Surrogate-model predictions (not first-principles results)

Crystal & Space group & Case & Functional & Remark & (0/−) thermodynamic transition level above the valence band edge [eV] \\
\hline
AsGa$_{5}$P$_{2}$Se$_{3}$ & Aea2 & selenium vacancy defect (Vac$_{\mathrm{Se}}$) & ML-HSE06 & further charges may be stable & 1.11 \\
Al$_{4}$Ca$_{3}$O$_{18}$Y$_{6}$ & R$\bar{3}$ & oxygen vacancy defect (Vac$_{\mathrm{O}}$) & ML-DD-RSH-CAM & further charges may be stable & 6.79 \\
FeSSb & P2$_{1}$/c & substitutional tellurium on the sulfur site (Te$_{\mathrm{S}}$) & ML-r2SCAN with HSE06 band edges & further charges may be stable & 1.13 \\
orthorhombic HfO$_{3}$Sr & Pnma & substitutional titanium on the hafnium site (Ti$_{\mathrm{Hf}}$) & ML-r2SCAN with HSE06 band edges & further charges may be stable & 4.43 \\